Machine-learning estimates, not calculations

| compound | symmetry | system | method | remark | result |
|---|---|---|---|---|---|
| Cu2O | - | P interstitial carrying total charge -1, cuprite | estimated r2SCAN | - | migration barrier 0.76 eV |
| HfO2 | Pca21 | extra, interstitial Li atom beside N in place of one O atom | ML-estimated HSE06 | - | binding energy (positive if they attract) (N_O(-1) + Li_i(+1) → N_O–Li_i(0)) 0.36 eV |
| germanium | - | I on Ge's site next to Sb on Ge's site | estimated HSE06 | shallow levels aren't counted | +1/0 level, VBM-referenced 0.57 eV |
| ZnO | - | interstitially diffusing Ar in the 0 charge state, wurtzite | surrogate r2SCAN | - | migration barrier 0.72 eV |
| c-Si | - | single Li interstitial as a nearest neighbour of the Te_Si substitutional defect | ML-estimated HSE06 | shallow levels aren't counted | transition level above valence band (+3/+2) 0.23 eV |
| w-AlN | - | one W atom in place of a host Al atom and S occupying one N site side by side | ML-HSE06 | - | complex binding energy, S_N(+1) + W_Al(+2) → S_N–W_Al(+3) -1.1 eV |
| LiTaO3 | - | diffusing Te interstitials in charge state +2, rhombohedral | surrogate HSE06 | - | energy barrier for diffusion (excluding formation) 1.57 eV |
| wurtzite GaN | P63mc | Cl_N-Ge_Ga pair | ML-estimated HSE06 | shallow levels aren't counted | thermodynamic charge transition level (+3/+1) from the valence band 2.09 eV |
| cubic BN | - | first-neighbour pair formed by Ge on the B sublattice and C occupying one N site | estimated HSE06 | shallow levels aren't counted | transition level above valence band (+1/0) 0.33 eV |
| bulk 2H-WSe2 | - | Lu replacing a W atom next to Na replacing a W atom | estimated HSE06 | shallow levels aren't counted | energy of the 0/-1 transition above the valence band top 0.66 eV |
| TiC | - | La_Ti bound to a nearest-neighbour Ti vacancy, rock-salt | ML-r2SCAN | - | activation energy for migration 5.15 eV |
| wurtzite BeO | - | +3 state of Re_Be–V_Be pair | surrogate HSE06 | - | migration enthalpy 3.18 eV |
| low quartz (SiO2) | - | Be on Si's site next to interstitial Li | estimated HSE06 | - | reaction energy gain for Be_Si(0) + Li_i(+1) → Be_Si–Li_i(+1) 0.65 eV |
| argutite (GeO2) | - | complex of N at an interstitial site and a single C interstitial at nearest-neighbour separation | estimated HSE06 | shallow levels aren't counted | location of ε(+3/+1) above the valence band edge 1.6 eV |
| Ga2O3 | C2/m | Mn_int^0, β-phase | ML-estimated HSE06 | - | migration barrier 0.1 eV |
| bulk 2H-MoS2 | - | Cl_S substitution paired with Sb at a Mo site | estimated HSE06 | - | pair binding energy for a Fermi level at mid-gap 0.69 eV |
| zinc-blende InP | - | interstitial Pt atoms, q = 0 | estimated r2SCAN | - | energy barrier for diffusion (excluding formation) 0.74 eV |
| cubic Sc2O3 | - | W on Sc's site next to Zn on Sc's site | surrogate HSE06 | - | binding energy evaluated at mid-gap 0.87 eV |
| beta-Si3N4 | P63/m | interstitial vanadium (V, which isn't a vacancy) next to interstitial vanadium (V, which isn't a vacancy) | ML-HSE | shallow levels aren't counted | transition level above valence band (+2/+1) 2.65 eV |
| Hf0.5Zr0.5O2 in hafnia's polar orthorhombic form, with Hf and Zr in alternate (001) planes | - | Ge_Zr-Si_Hf pair | ML-estimated HSE06 | - | binding energy for E_F pinned at the host's own trapped hole's level 0.36 eV |
| cubic Y2O3 | Ia-3 | interstitial Y atom adjacent to C occupying one O site | ML-predicted HSE06 | shallow levels aren't counted | transition level above valence band (+2/+1) 2.55 eV |
| GaP | F-43m | vanadium migration by the interstitial mechanism, zinc-blende, charge +2 | ML-r2SCAN | - | migration barrier 1.51 eV |
| tetragonal ZrO2 | - | In on interstitial sites with charge +3 | ML-r2SCAN | - | migration barrier 2.04 eV |
| cubic ZnTe | - | B substituting for Zn next to Fe at a site normally held by Zn | surrogate HSE06 | - | binding energy evaluated at the valence band's top 0.05 eV |